Estimated by a model fitted to DFT

With estimated r2SCAN+rVV10, we obtain for RuAl<sub>2</sub>(001) (Fddd) with a SrHg(111) (Pm-3m) overlayer (remark: this method failed a lab check: work of separation) a separation work of 1.93 J/m².
Calculations on Sr<sub>4</sub>As<sub>2</sub>O(101) (I4/mmm) with a NbPd<sub>3</sub>(112) (I4/mmm) overlayer with estimated r2SCAN+rVV10 (remark: this method failed a lab check: work of separation) yield a separation work of 1.66 J/m².
Calculations on MgCN<sub>2</sub>(01-12) (R-3m) with a BiGaO<sub>3</sub>(100) (Pcca) overlayer with estimated r2SCAN+rVV10 yield a separation work of 1.01 J/m².
Calculations on Fm-3m ZrC(100) on Immm K2PtS2(001) with estimated r2SCAN+rVV10 (remark: this method failed a lab check: work of separation) yield a separation work of 0.36 J/m².
With estimated r2SCAN+rVV10, we obtain for P4/mmm MnGa(001) on Pmmn RuB2(100) a separation work of 3.95 J/m².
With estimated r2SCAN+rVV10, we obtain for Ir<sub>3</sub>Ge<sub>7</sub>(110) (Im-3m) with a Ti<sub>3</sub>AlC(100) (Pm-3m) overlayer a separation work of 2.91 J/m².
With estimated r2SCAN+rVV10, we obtain for BaAg<sub>2</sub>(011) (Imma) with a FeCo(110) (Pm-3m) overlayer a separation work of 1.98 J/m².
Calculations on HfH<sub>2</sub>(101) (I4/mmm) with a Zr<sub>2</sub>InN(10-10) (P6<sub>3</sub>/mmc) overlayer with estimated r2SCAN+rVV10 yield a separation work of 1.36 J/m².
Calculations on Zr<sub>5</sub>Al<sub>3</sub>C(0001) (P6<sub>3</sub>/mcm) with a Cs(111) (Im-3m) overlayer with estimated r2SCAN+rVV10 yield a separation work of 0.85 J/m².
Calculations on Al<sub>5</sub>C<sub>3</sub>N(0001) (P6<sub>3</sub>/mmc) with a BaWO<sub>4</sub>(101) (I4<sub>1</sub>/a) overlayer with estimated r2SCAN+rVV10 yield a separation work of 0.61 J/m².
With estimated r2SCAN+rVV10, we obtain for In(101) (I4/mmm) with a Ni<sub>3</sub>S<sub>2</sub>(10-11) (R32) overlayer a separation work of 1.12 J/m².
With estimated r2SCAN+rVV10, we obtain for Cs<sub>2</sub>ZrCl<sub>6</sub>(100) (Fm-3m) with a ZrSi(010) (Cmcm) overlayer (remark: this method failed a lab check: work of separation) a separation work of 0.25 J/m².
With estimated r2SCAN+rVV10, we obtain for P63/mmc Hf(10-11) on P63/mmc Hf3Al3C5(0001) a separation work of 3.83 J/m².
With estimated r2SCAN+rVV10, we obtain for Mo<sub>3</sub>Si(100) (Pm-3n) with a W<sub>2</sub>C(111) (Pbcn) overlayer a separation work of 4.85 J/m².
Calculations on NdOBr(001) (P4/nmm) with a CsPbBr<sub>3</sub>(100) (Pm-3m) overlayer with estimated r2SCAN+rVV10 yield a separation work of 0.33 J/m².
Calculations on Pmmn RuB2(100) on Fd-3m Si(100) with estimated r2SCAN+rVV10 (remark: this method failed a lab check: work of separation) yield a separation work of 2.57 J/m².
Calculations on AlP(111)A (F-43m) with a Ru(0001) (P6<sub>3</sub>/mmc) overlayer with estimated r2SCAN+rVV10 (remark: this method failed a lab check: work of separation) yield a separation work of 2.82 J/m².
With estimated r2SCAN+rVV10, we obtain for SrS(100) (Fm-3m) with a CuAl(11-2) (C2/m) overlayer (remark: this method failed a lab check: work of separation) a separation work of 0.9 J/m².
With estimated r2SCAN+rVV10, we obtain for Cu<sub>2</sub>CdSnS<sub>4</sub>(001) (I-42m) with a Rb<sub>2</sub>HgO<sub>2</sub>(001) (I4/mmm) overlayer a separation work of 0.32 J/m².
With estimated r2SCAN+rVV10, we obtain for NiSi<sub>2</sub>(110) (Fm-3m) with a NbIr<sub>3</sub>(110) (Pm-3m) overlayer a separation work of 4.94 J/m².
Calculations on Bi<sub>2</sub>O<sub>3</sub>(10-1) (P2<sub>1</sub>/c) with an Ir<sub>2</sub>Si(100) (Pnma) overlayer with estimated r2SCAN+rVV10 (remark: this method failed a lab check: work of separation) yield a separation work of 1.06 J/m².
With estimated r2SCAN+rVV10, we obtain for CrSb(10-10) (P6<sub>3</sub>/mmc) with a Ni<sub>3</sub>P(110) (I-4) overlayer a separation work of 1.84 J/m².
With estimated r2SCAN+rVV10, we obtain for TiAl(001) (P4/mmm) with a Mo<sub>2</sub>C(010) (Pbcn) overlayer a separation work of 5.05 J/m².
With estimated r2SCAN+rVV10, we obtain for Ni<sub>3</sub>C(10-14) (R-3c) with a FeCo(110) (Pm-3m) overlayer a separation work of 4.33 J/m².